| Formula | Symmetry | Method | Bulk modulus B_0 [GPa] |
|---|---|---|---|
| Cs2Rh2Ag4As5 | I4/mmm | ML-r²SCAN | 42.0 |
| Na2Cd2Hg2GeSe7 | I-42m | ML-r²SCAN | 35.4 |